# Approximate values from a learned model for known or invented materials (not simulated directly)

We ran ML-DFT (r2SCAN) on the HfSiO₄/Fe₃W interface (remark: a learned potential made the glass) and found that its unrelaxed W_sep is 1.61 J/m^2.

When the HfO₂/crystalline Ni₃Ba interface is calculated with ML-DFT (r2SCAN) (remark: a learned potential made the glass), the unrelaxed W_sep is 2.17 J/m^2.

We ran ML-DFT (r2SCAN) on crystalline Os on amorphous SiO2 (remark: a learned potential made the glass) and found that its unrelaxed W_sep is 0.63 J/m^2.

When YZr on amorphous HfO2 is calculated with ML-DFT (r2SCAN) (remark: a learned potential made the glass), the unrelaxed W_sep is 3.63 J/m^2.

When the HfO₂/NiIr interface is calculated with ML-DFT (r2SCAN) (remark: a learned potential made the glass), the unrelaxed W_sep is 2.09 J/m^2.

We ran ML-DFT (r2SCAN) on the Al₂O₃/largely disordered Zn interface, with 7 O/nm² at the interface (remark: a learned potential made the glass) and found that its unrelaxed W_sep is 2.93 J/m^2.

When the ZrO₂/Os₃Lu interface is calculated with ML-DFT (r2SCAN) (remark: a learned potential made the glass), the unrelaxed W_sep is 3.56 J/m^2.

When largely disordered Al3Lu on amorphous HfO2 is calculated with ML-DFT (r2SCAN) (remark: a learned potential made the glass), the unrelaxed W_sep is 2.65 J/m^2.

We ran ML-DFT (r2SCAN) on the ZrO₂/crystalline Nb₃HfC₄ interface, with 2 O/nm² at the interface (remark: a learned potential made the glass) and found that its unrelaxed W_sep is 3.92 J/m^2.

We ran ML-DFT (r2SCAN) on CaZr on amorphous HfO2 with 2 O/nm² between them (remark: a learned potential made the glass) and found that its unrelaxed W_sep is 3.32 J/m^2.

When the Al₂O₃/IrW interface, with 2 O/nm² at the interface is calculated with ML-DFT (r2SCAN) (remark: a learned potential made the glass), the unrelaxed W_sep is 2.25 J/m^2.

When the ZrO₂/Re₃Y interface is calculated with ML-DFT (r2SCAN) (remark: a learned potential made the glass), the unrelaxed W_sep is 3.60 J/m^2.

We ran ML-DFT (r2SCAN) on AuHf on amorphous SiO2 (remark: a learned potential made the glass) and found that its unrelaxed W_sep is 1.50 J/m^2.

When the HfO₂/largely disordered ReTl interface is calculated with ML-DFT (r2SCAN) (remark: a learned potential made the glass), the unrelaxed W_sep is 0.59 J/m^2.

We ran ML-DFT (r2SCAN) on the HfSiO₄/crystalline Ta interface (remark: a learned potential made the glass) and found that its unrelaxed W_sep is 2.56 J/m^2.

When the Al₂O₃/crystalline Ni₃Ti interface is calculated with ML-DFT (r2SCAN) (remark: a learned potential made the glass), the unrelaxed W_sep is 2.98 J/m^2.